ML-r2SCAN gives C4 Ga3 Pt1 in P3m1 an elastic tensor component C12 of 114 GPa.

ML-r2SCAN gives B2 K2 O7 in C2/c a predicted minimum vertical gap between the valence and conduction bands of 4.3 eV.

ML-r2SCAN gives Y2HfPd9 in Pmmm a DOS(EF) (with SOC) of 0.26 per eV per atom.

ML-HSE06+SOC gives Ge/Si0.53125Ge0.46875 on GaAs(110) a predicted bandgap of Ge of 0.7 eV.